Crystal	Space group	Case	Method	Remark	Result
monoclinic Na<sub>3</sub>LiZr<sub>2</sub>Se<sub>6</sub>	C2/m	neutral Na-site vacancy (VNa), at the Na-rich extreme	ML-r2SCAN+rVV10	-	E<sub>form</sub> 3.25 eV
Fm-3m YB12(110) on I-42d SiO2(110)	-	-	ML-r2SCAN+rVV10 with HSE06 band edges	this method failed a lab check	Schottky barrier height for electrons 2.99 eV
monoclinic Cs<sub>2</sub>As<sub>2</sub>OF<sub>10</sub>	P2<sub>1</sub>/c	-	ML-r²SCAN	-	m<sub>e</sub>* 0.90 m_0
amorphous Co43B18Fe18P21	-	-	ML-r²SCAN	a learned potential made the glass; the modulus is about 15% above a fully relaxed glass's	modulus of elasticity 180 GPa
orthorhombic NdCrSe<sub>3</sub>	Pnma	(114) surface plane, from the bulk band edges	ML-HSE06	4f levels left out	VBM depth below vacuum 5.28 eV
monolayer BiOI in contact with NbC(100)	-	-	ML-r2SCAN+rVV10	-	unrelaxed W<sub>sep</sub> 0.46 J m⁻²
ZnSiAs<sub>2</sub>(110)/WS<sub>2</sub>(0001) interface	-	-	ML-r2SCAN+rVV10 with HSE06 band edges	-	barrier height for holes going from the film to the substrate 0.01 eV
V3B2 on Si(111)	-	-	ML-r2SCAN with HSE06 band edges	this method failed a lab check	Schottky barrier height for electrons 0.50 eV
GaAs<sub>1−x</sub>Sb<sub>x</sub> (x = 0.3125)/In<sub>x</sub>Ga<sub>1−x</sub>P (x = 0.5) grown on GaAs(001)	-	-	ML-HSE06 + spin-orbit coupling	this method failed a lab check	barrier height for electrons going from the first layer to the second layer 0.11 eV
KNb<sub>x</sub>Sb<sub>1−x</sub>O<sub>3</sub> (x = 0.5)/LaGaO<sub>3</sub> grown on CaZrO<sub>3</sub>(001)	-	-	an ML model of a dielectric-dependent hybrid + spin-orbit coupling	this method failed a lab check	barrier height for holes going from the first layer to the second layer -0.24 eV
crystalline Ti<sub>3</sub>AlC<sub>4</sub>/a-HfO<sub>2</sub>, with 4.5 O/nm² at the interface	-	-	ML-r²SCAN	a learned potential made the glass; this method failed a lab check	effective workfunction Φ<sub>eff</sub> 3.63 eV
tetragonal CaPtSb<sub>2</sub>	P4/nmm	neutral Ca-site vacancy (VCa), at the Ca-rich extreme	ML-r²SCAN	-	E<sub>form</sub> 3.39 eV
orthorhombic Ca<sub>3</sub>Zr<sub>3</sub>Zn<sub>8</sub>H<sub>5</sub>Cl	Pmc2<sub>1</sub>	(100) surface plane	ML-RPBE	-	DFT-RPBE adsorption energy E<sub>ads</sub> of N -1.08 eV
Fm-3m NaBr(100) on Pna21 CdP2(010)	-	-	ML-r2SCAN+rVV10 with HSE06 band edges	-	barrier height for holes going from the film to the substrate -2.78 eV
monoclinic Ce<sub>2</sub>MnAl<sub>2</sub>Si<sub>3</sub>O<sub>12</sub>(OH)	P2<sub>1</sub>/m	-	ML-r2SCAN+U	-	shear modulus G 67 GPa
a-Ge<sub>20</sub>Si<sub>7</sub>Te<sub>62</sub>Se<sub>11</sub> (at.%)	-	-	ML-r2SCAN+D3	a learned potential made the glass	estimated bandgap without tail states 1.05 eV